crystal, space group, system, method, remark, result
Ba3Mg4Pd4, I-42m, (110) surface, ML-RPBE, -, adsorption energy of O by RPBE -1.76 eV
trigonal Ac3TaN4, "P321, No. 150", -, ML-r²SCAN, -, shear modulus 50 GPa
CuMnGaS3, I-42d, Cl on S's site, ML-HSE06, further charges may be stable, transition level above valence band (+1/0) 2.02 eV
stack with a mixed oxide of scandium (75%) and strontium (25%) between amorphous SiO2 and amorphous HfO2, -, -, ML-r²SCAN, a learned potential made the glass; this method failed a lab check; the HfO2 is largely crystalline, threshold shift -0.453 V
orthorhombic Li2Ti7S9, "Pbca, No. 61", -, ML-r²SCAN, -, formation energy -1.62 eV per atom
triclinic SrPbS2, "P1, No. 1", -, "ML-r2SCAN+rVV10, without spin-orbit coupling", -, electron effective mass 0.38 electron masses
YV10Ga3GeC4, P-6m2, -, ML-r²SCAN, -, estimated band gap 0.00 eV
cubic Ce3HfO8, "Pm-3m, No. 221", -, ML-r²SCAN, -, electron effective mass 15.0 electron masses
hexagonal NaLiZr4H6, "P-6, No. 174", -, ML-r²SCAN, -, estimated band gap 0.00 eV
Co2Ni3SnRu4W3, I4/mmm, (112) surface, ML-r²SCAN, -, adsorption energy of F by r2SCAN -1.49 eV
Ti4SiN3, P-3m1, (10-16) surface, ML-r²SCAN, -, surface energy 1.85 J/m²
Rb2S(111) covered by Sb2Te(0001), -, -, ML-r2SCAN+rVV10 with HSE06 band edges, this method failed a lab check, electron barrier 2.45 eV
ZnSe(110) on HfB12(100), -, -, ML-r2SCAN+rVV10, this method failed a lab check, work of separation 1.20 J/m²
Ba3ZnTl, Pmc21, (001) surface, ML-r2SCAN+rVV10, -, surface energy 0.44 J/m²
a-Zr0.75Ta0.18Ge0.07Ox, -, -, ML-r²SCAN, a learned potential made the glass, static dielectric constant 21.8
Sc2SnC, R-3m, (01-15) surface, ML-r²SCAN, -, work function 3.45 eV
orthorhombic Y5Sn5Ge3P6, "Cmce, No. 64", -, ML-r²SCAN, -, formation energy -0.81 eV per atom
Y3MnInS7, P63, "(12-30) surface, from the bulk band edges", ML-r²SCAN, -, ionization energy 5.63 eV
MnNiRuSi, P4/mmm, -, ML-r²SCAN, -, bulk modulus 219 GPa
tetragonal FeCoO4, "I422, No. 97", -, ML-r²SCAN, -, bulk modulus 126 GPa
a-S0.52Sb0.21As0.18Ga0.09, -, -, ML-r2SCAN+D3, a learned potential made the glass, formation energy -0.23 eV/atom
triclinic SrLuInPbS5, "P-1, No. 2", temp. 300 K, ML-r²SCAN, -, isotopically pure lattice thermal conductivity 1.14 W/(m K)
Y2CuZn2, C2/m, (112) surface, ML-r²SCAN, -, surface energy 1.18 J/m²
TiO2, P41212, (112) surface, ML-r²SCAN, -, surface energy 0.94 J/m²
monoclinic RuRhSe4, "P2/m, No. 10", -, ML-r2SCAN+rVV10, -, plasma frequency 2.94 eV
triclinic C3H14FScN2O6P2, "P-1, No. 2", -, ML-r2SCAN+rVV10, -, hole mass 13.0 m_e
amorphous As29Si8Se63, -, -, ML-r2SCAN+D3, a learned potential made the glass, formation energy -0.12 eV/atom
tetragonal Ni4RhPt5, "P4/mmm, No. 123", (113) surface, ML-r²SCAN, -, surface energy 1.98 J/m²
monoclinic Sb2Sr3S6, "C2/m, No. 12", -, ML-HSE06, -, estimated band gap 1.68 eV
KNa3In6Bi2, R3, -, ML-r²SCAN, -, bulk modulus 24.7 GPa
3C-SiC(110)/V3Ge interface, -, -, ML-r2SCAN with HSE06 band edges, this method failed a lab check, electron barrier 0.36 eV
orthorhombic CrTa4Se4, "Pbam, No. 55", -, ML-r2SCAN+rVV10, -, estimated band gap 0.00 eV